# A fitted model's guesses (not calculations)

TiPdGe on AlGaN2(000-1)
functional: ML-DFT (r2SCAN)
interface energy E_int: 0.01 J m⁻²

NiAs2 on 6H-SiC(0001)
functional: ML-DFT (r2SCAN)
interface energy E_int: 1.67 J m⁻²

Y2Au/InGaAs2 (110) contact
functional: ML-DFT (r2SCAN)
interface energy E_int: -1.55 J m⁻²

Cr3Ga/ZnO (000-1) contact
functional: ML-DFT (r2SCAN)
interface energy E_int: 1.18 J m⁻²

Sb/diamond (110) contact
functional: ML-DFT (r2SCAN)
interface energy E_int: 3.89 J m⁻²

YSe/ZnO (10-10) contact
functional: ML-DFT (r2SCAN)
interface energy E_int: -2.78 J m⁻²

WRh3/AlN (0001) contact
functional: ML-DFT (r2SCAN)
interface energy E_int: 2.36 J m⁻²

ScIr2 on InAlAs2(001)
functional: ML-DFT (r2SCAN)
interface energy E_int: 0.44 J m⁻²

Rh2Sb/AlGaN2 (0001) contact
functional: ML-DFT (r2SCAN)
interface energy E_int: 1.75 J m⁻²

PdTe/GaN (000-1) contact
functional: ML-DFT (r2SCAN)
interface energy E_int: 1.44 J m⁻²

Ta2Si/CdTe (001) contact
functional: ML-DFT (r2SCAN)
interface energy E_int: 1.33 J m⁻²

CaSi on AlN(10-10)
functional: ML-DFT (r2SCAN)
interface energy E_int: 1.65 J m⁻²